GeSn (space group F-43m), (110) surface by an ML model of the study of adsorption in HSE06+D4 (starting from r²SCAN's structures) -> adsorption energy of H by HSE06+D4 -0.2 eV
HfCd$_2$Ba$_2$O$_6$(0001) slab (space group R-3m) by an ML model of the study of adsorption in HSE06 (starting from r²SCAN's structures) -> adsorption energy of F by HSE06 1.2 eV
InZn$_2$CuS$_4$(11-1) slab (space group Cc) by an ML model of the study of adsorption in HSE06 (starting from r²SCAN's structures) -> adsorption energy of O by HSE06 2.5 eV
CaNi$_2$O$_5$(010) slab (space group Cmcm) by ML-RPBE -> adsorption energy of N by RPBE 1.9 eV
Nb$_4$VS$_4$(101) slab (space group I4/m) by an ML model of the study of adsorption in HSE06 (starting from r²SCAN+rVV10's structures) -> adsorption energy of CO by HSE06 -1.8 eV
Lu$_2$TeGa$_3$(01-11) slab (space group P-3m1) by ML-RPBE -> adsorption energy of CO by RPBE -0.8 eV
Be$_2$Pt$_3$La(10-10) slab (space group P6/mmm) by ML-DFT-r2SCAN -> adsorption energy of CO by r2SCAN -2.0 eV
AlTb$_2$(112) slab (space group I4/mcm) by ML-RPBE -> adsorption energy of N by RPBE -2.3 eV
AcMgAsS(0001) slab (space group R3m) by ML-RPBE -> adsorption energy of O by RPBE 0.2 eV
Sc3SiB5 (space group Imma), (211) surface by ML-DFT-r2SCAN -> adsorption energy of CH3 by r2SCAN -0.5 eV
Ru$_2$Ni(001) slab (space group Immm) by ML-RPBE -> adsorption energy of H by RPBE -0.4 eV
Al6Ni5Rh2 (space group P-1), (100) surface by ML-DFT-r2SCAN -> adsorption energy of O by r2SCAN -1.0 eV
Zr4CoBiSe2S8 (space group P63mc), (10-10) surface by an ML model of the study of adsorption in HSE06+D4 (starting from r²SCAN's structures) -> adsorption energy of H by HSE06+D4 -0.3 eV
CoGa$_5$B$_6$O$_{18}$(11-1) slab (space group P-1) by an ML model of the study of adsorption in HSE06+D4 (starting from r²SCAN's structures) -> adsorption energy of NH3 by HSE06+D4 -2.2 eV
TiC(100) slab (space group Fm-3m) by an ML model of the study of adsorption in HSE06+D4 (starting from r²SCAN's structures) -> adsorption energy of H by HSE06+D4 -0.7 eV
Pr$_2$PbS$_4$(100) slab (space group I-42d) by ML-DFT-r2SCAN -> adsorption energy of OOH by r2SCAN 3.5 eV
CuSc$_3$(101) slab (space group Pnma) by an ML model of the study of adsorption in HSE06+D4 (starting from r²SCAN+rVV10's structures) -> adsorption energy of COOH by HSE06+D4 -3.5 eV
Ru$_9$Ni$_3$Sc$_8$La$_4$(102) slab (space group P4/mmm) by an ML model of the study of adsorption in HSE06+D4 (starting from r²SCAN's structures) -> adsorption energy of OH by HSE06+D4 -2.3 eV
BaCu2SnPd3 (space group P4/nmm), (001) surface by ML-RPBE -> adsorption energy of H by RPBE 0.0 eV
URbI$_6$(11-20) slab (space group R-3) by an ML model of the study of adsorption in HSE06+D4 (starting from r²SCAN+rVV10's structures) -> adsorption energy of CO by HSE06+D4 -0.1 eV
Ag3Sc3SnSe8 (space group R-3m), (01-18) surface by ML-DFT-r2SCAN -> adsorption energy of N by r2SCAN 1.5 eV
CV$_2$MoO$_{10}$(10-1) slab (space group P2$_1$) by an ML model of the study of adsorption in HSE06 (starting from r²SCAN+rVV10's structures) -> adsorption energy of H by HSE06 -1.2 eV
PtRu$_3$(11-20) slab (space group P6$_3$/mmc) by ML-RPBE -> adsorption energy of CO by RPBE -1.8 eV
CuMgAlTe3 (space group Cm), (010) surface by an ML model of the study of adsorption in HSE06 (starting from r²SCAN+rVV10's structures) -> adsorption energy of S by HSE06 0.0 eV
Ca2Th4P5 (space group P-3m1), (0001) surface by ML-DFT-r2SCAN -> adsorption energy of CO by r2SCAN -1.4 eV
Ca$_9$Ir$_2$Ru(1112) slab (space group I4/mmm) by ML-BEEF-vdW, on RPBE's structures -> adsorption energy of O by BEEF-vdW -2.2 eV
In$_3$Sr$_2$Ge$_2$(310) slab (space group C2/m) by ML-RPBE -> adsorption energy of O by RPBE -0.8 eV
DyNb₂Al₂B (space group P4/mmm), (001) surface plane by ML-RPBE -> adsorption energy of C by RPBE 1.5 eV
Cu$_4$CaP$_3$(100) slab (space group P4/mmm) by an ML model of the study of adsorption in HSE06 (starting from r²SCAN's structures) -> adsorption energy of H by HSE06 -0.4 eV
In2Ge2O7 (space group C2/c), (11-1) surface by an ML model of the study of adsorption in HSE06 (starting from r²SCAN's structures) -> adsorption energy of OH by HSE06 2.0 eV
Pd$_6$Ni$_2$Sb(101) slab (space group Immm) by ML-RPBE -> adsorption energy of OH by RPBE 0.4 eV
CeNa$_2$GeSe$_4$(10-2) slab (space group P2/m) by ML-RPBE -> adsorption energy of H by RPBE 0.1 eV